# ML estimates

According to ML-r2SCAN, Na3Ag3As2 (R-3m, No. 166) has an electron effective mass m* of 0.207 m₀. According to ML-r2SCAN with HSE06 band edges, P incorporated on the Si sublattice (PSi) in BaSi6ON8 (Imm2, No. 44) (remark: further charges may be stable) has a (+/0) CTL above the VBM of 4.54 eV. According to ML-r2SCAN, Hf6Si3Te2H6S (P-6m2, No. 187) has a G of 62 GPa. At the ML-HSE06 level, Ba3Al10TiO20 (C2/m, No. 12) shows an electronic contribution to the dielectric constant of 3.00. According to ML-r2SCAN, Au in the Ta matrix (T = 900 K) has a ΔG_seg at grain boundaries of -0.52 eV. According to ML-r2SCAN+rVV10, BeGaGeAs3 (P2221) has a G of 54 GPa. According to ML-r2SCAN+rVV10, amorphous Zr0.5Nb0.4Ta0.1O2.25 (remark: a learned potential made the glass) has a gravimetric density of 5.35 g/cc. At the ML-r2SCAN level, Zr10Zn3Bi3 (Cmmm, No. 65) shows a formation energy of -0.34 eV atom⁻¹. According to ML-r2SCAN with HSE06's shift, amorphous Ti0.61Nb0.23K0.16O1.88 (remark: a learned potential made the glass; this method failed a lab check) has an estimated optical band gap (Tauc) of 4.14 eV. According to ML-r2SCAN with hybrid band edges, amorphous Ti0.8Si0.2O2 on In2AsP (remark: a learned potential made the glass; this method failed a lab check) has a conduction-band edge of Ti0.8Si0.2O2 above that of In2AsP of 1.90 eV. According to ML-r2SCAN, amorphous Si62Ga17Sn11Zn10 oxide (remark: a learned potential made the glass) has a static dielectric constant ε0 of 6.09. At the ML-r2SCAN+rVV10 with HSE06 band edges level, the trigonal ZrSe2(0001)/cubic ZrO2(110) interface shows a valence-band edge of ZrSe2 above that of ZrO2 of 0.51 eV.